# Predictions of a model fitted to DFT

Crystal	Symmetry	Method	ΔE_O (RPBE) [eV]
tetragonal SrCa2LaPt(101) surface	P4/mmm	ML-RPBE	-2.8